Estimated by a model fitted to DFT

ML-predicted r²SCAN+rVV10 run on Pd2Si(0001) on WSe2(0001) (remark: this method failed a lab check: work of separation) finished: work of separation per unit area = 0.91 J m-2
ML-predicted r²SCAN+rVV10 run on Pmmn Cu3Al(100) on I4/mcm W5Si3(110) finished: work of separation per unit area = 3.6 J m-2
ML-predicted r²SCAN+rVV10 run on Pm-3m RbGeI3(100) on P63/mmc MgMoN2(10-12) finished: work of separation per unit area = 0.71 J m-2
ML-predicted r²SCAN+rVV10 run on LaTe(100) on Zr9S2(001) finished: work of separation per unit area = 1.58 J m-2
ML-predicted r²SCAN+rVV10 run on YbHg(110) on Mo2N(101) finished: work of separation per unit area = 2.71 J m-2
ML-predicted r²SCAN+rVV10 run on tetragonal YSi2(001) on FePt(001) finished: work of separation per unit area = 5.41 J m-2
ML-predicted r²SCAN+rVV10 run on Y3Ge4(001) on hexagonal CdSe(10-10) (remark: this method failed a lab check: work of separation) finished: work of separation per unit area = 1.02 J m-2
ML-predicted r²SCAN+rVV10 run on trigonal SiO2(01-11) on CdSnP2(110) finished: work of separation per unit area = 0.93 J m-2
ML-predicted r²SCAN+rVV10 run on Nb5Si3(100) on MgS(100) (remark: this method failed a lab check: work of separation) finished: work of separation per unit area = 1.59 J m-2
ML-predicted r²SCAN+rVV10 run on body-centered cubic W(100) on Ta2N(0001) finished: work of separation per unit area = 6.01 J m-2
ML-predicted r²SCAN+rVV10 run on In4Sn3O12(01-1) on Sc2O2S(0001) finished: work of separation per unit area = 1.97 J m-2
ML-predicted r²SCAN+rVV10 run on Pt(100) on TiS3(001) (remark: this method failed a lab check: work of separation) finished: work of separation per unit area = 1.54 J m-2
ML-predicted r²SCAN+rVV10 run on GaP(100) on GdScO3(100) finished: work of separation per unit area = 1.24 J m-2
ML-predicted r²SCAN+rVV10 run on TiH2(101) on NbIr(100) finished: work of separation per unit area = 3.84 J m-2
ML-predicted r²SCAN+rVV10 run on FeRh(111) on hexagonal CdSe(10-10) (remark: this method failed a lab check: work of separation) finished: work of separation per unit area = 1.66 J m-2
ML-predicted r²SCAN+rVV10 run on ScPdSb(110) on cubic ZnS(110) finished: work of separation per unit area = 0.94 J m-2
ML-predicted r²SCAN+rVV10 run on Fm-3m Al(111) on R-3m KErTe2(10-14) (remark: this method failed a lab check: work of separation) finished: work of separation per unit area = 0.57 J m-2
ML-predicted r²SCAN+rVV10 run on P-4m2 CdZnTe2(100) [zincblende (110)] on P21/c SrNb2O6(010) finished: work of separation per unit area = 0.41 J m-2
ML-predicted r²SCAN+rVV10 run on KPrS2(10-14) on InAs(100) finished: work of separation per unit area = 0.62 J m-2
ML-predicted r²SCAN+rVV10 run on I4/mmm Pt2Si(100) on Pmn21 Cu2MgSiS4(010) (remark: this method failed a lab check: work of separation) finished: work of separation per unit area = 1.14 J m-2
ML-predicted r²SCAN+rVV10 run on PdS(101) on SnO2(110) finished: work of separation per unit area = 1.1 J m-2
ML-predicted r²SCAN+rVV10 run on Al2O3(11−20) (corundum type)/Sr(111) interface (remark: this method failed a lab check: a work of adhesion's change between two substrates) finished: interface separation energy = 1.25 J m-2
ML-predicted r²SCAN+rVV10 run on Ce(111) on MgWO4(010) (wolframite structure) (remark: this method failed a lab check: a work of adhesion's change between two substrates) finished: interface separation energy = 1.68 J m-2
ML-predicted r²SCAN+rVV10 run on PtTe2(0001) on KDyS2(0001) (remark: this method failed a lab check: work of separation) finished: work of separation per unit area = 0.28 J m-2